Machine-learning estimates, not calculations

We ran ML-predicted HSE06 on P substituting for Hf adjacent to substitutional Y on the Hf site in HfO2 (Pca21) and found that its charge-neutral pair binding energy is 4.38 eV.

We ran ML-estimated r2SCAN on diffusing He interstitials carrying total charge +2 in SiC (3C) and found that its migration energy is 1.86 eV.

We ran ML-estimated HSE06 on a Ti atom occupying an Al site beside Si replacing an O atom in θ-Al2O3 and found that its binding energy (positive if they attract) (Fermi level at the conduction band's bottom) is 0.08 eV.

When Ga interstitial, q = +1 in tetragonal ZrO2 is calculated with estimated r2SCAN, the activation energy for migration is 1.65 eV.